A machine-learned model estimated all of the following values to approximate the stated functional; they are not calculations or measurements. Some random noise has been added.

Entry for Pd(111) in contact with C-ended tungsten carbide-type WC(0001) across an interface containing 1/4 ML of H (remark: not checked against measurements): ML-r2SCAN relaxed adhesion energy (work per area to split the interface, minimized over which surface keeps the impurity) = 3.4 J/m².
If ML-r2SCAN+rVV10 is used for Sn(100) on 4H-type SiC(11-20) with N at 1/3 monolayer coverage trapped beneath the film (remark: this method failed its lab check), the resulting relaxed separation work is 1.81 J/m².
Modelling the CoAl(110)/baddeleyite-type ZrO2(-111) stack with 9.8e14 atoms/cm² of H between the layers (remark: this method failed a lab check: a work of adhesion's change between two substrates) with ML-r2SCAN+rVV10, one finds that the relaxed work of separation (cost per unit area of detaching the film, with the impurity on the more favourable face) is 0.6 J/m².
For the work of separation after relaxation of a layer of Rh(001) on a substrate of spinel-type MgGa2O4(001) with S at a coverage of 0.90 ML sandwiched between them (remark: this method failed a lab check: a work of adhesion's change between two substrates), ML-r2SCAN+rVV10 yields about 0.38 J/m2.
Based on ML-r2SCAN, the work of separation for Rh(001) on β-silicon nitride-type Si3N4(0001) with H at 0.80 monolayer coverage where the two meet (remark: not checked against measurements) is estimated at about 1.1 J/m².
According to ML-r2SCAN, the relaxed film-substrate work of separation for the Cu(111)/rutile-type MgF2(110) interface after the addition of 10.1 atoms/nm² of C (remark: not checked against measurements) equals 0.1 J/m².
ML-r2SCAN+rVV10 predicts the film-substrate work of separation (including relaxation, with the impurity remaining on the surface where it is more stable) for a layer of Re(0001) on a substrate of MoC(10-10) (tungsten carbide structure) with B at an areal density of 4.9 nm^-2 sandwiched between them (remark: this method has passed no lab check, and failed one on pairs that react) to be 4.8 J/m2.
The entry for CuZn(110) deposited over 9.4 H atoms per square nanometre on rock salt-type MgO(110) (remark: not checked against measurements) records the ML-r2SCAN relaxed work of separation (impurity left on the energetically preferred surface) as 1.3 J/m2.
Method: ML-r2SCAN; property: relaxed work of separation (impurity left on the energetically preferred surface); structure: an overlayer of Cu(111) on RuO2(100) (rutile structure) with a sheet density of 2.7e14 Cl atoms per cm² at the buried interface (remark: not checked against measurements); value: about 0.8 J/m2.
The ML-r2SCAN prediction for the relaxed work of separation (cost per unit area of detaching the film, with the impurity on the more favourable face) of Co(0001) on Y2O3(110) (bixbyite structure) with F at 6.3 atoms per nm² between them (remark: not checked against measurements) is about 1.6 J/m².
We consider the Mo(110)/quartz-type SiO2(0001) boundary decorated with N at a coverage of 0.91 ML (remark: not checked against measurements), for which the ML-r2SCAN work of separation (relaxed, with the impurity staying on whichever surface gives the lower energy) is 0.0 J/m2.
We report the ML-r2SCAN relaxed separation energy per unit area for the Tl(0001)/rock salt-type TaC(001) interface after the addition of an amount of Cl equivalent to 0.89 ML (remark: not checked against measurements) as 0.2 J/m².
The predicted work of separation after relaxation for the Sn(100)/rutile-type SnO2(101) interface after the addition of Mg at an areal density of 4.6 nm^-2 (remark: this method failed a lab check: a work of adhesion's change between two substrates), using ML-r2SCAN+rVV10, is about 0.8 J/m2.
The ML-r2SCAN result for the relaxed work of adhesion of the Ag(111)/rock salt-type ZrN(001) interface with a sheet density of 9.5e14 Mn atoms per cm² (remark: not checked against measurements) is about 2.55 J/m².
Going by ML-r2SCAN+rVV10, the film-substrate work of separation (including relaxation, with the impurity remaining on the surface where it is more stable) for the Pd(001)/HfO2(-111) (baddeleyite structure) interface with Si at a dose of 1.3e15 cm^-2 (remark: this method failed a lab check: a work of adhesion's change between two substrates) should be about 1.35 J/m2.
The ML-r2SCAN functional places the work of separation (relaxed, with the impurity staying on whichever surface gives the lower energy) for the Al3Sc(111)-on-FeB-type TiSi(001) interface carrying an amount of B equivalent to 2/3 ML (remark: not checked against measurements) at 2.35 J/m2.
This section concerns Cu(111) bonded to Sr-ended SrMoO3(001) (cubic perovskite structure) with B impurities at 1.3e15 cm⁻² in between (remark: this method has passed no lab check, and failed one on pairs that react), whose relaxed work of separation (impurity left on the energetically preferred surface) in ML-r2SCAN+rVV10 is 1.87 J/m².
The ML-r2SCAN work of adhesion (energy per area to part the interface into relaxed surfaces, leaving the impurity where the energy is lower) for the Cr(110)/A-type sesquioxide-type La2O3(0001) stack with O impurities at 1.2e15 cm⁻² between the layers (remark: not checked against measurements) is 1.19 J/m².
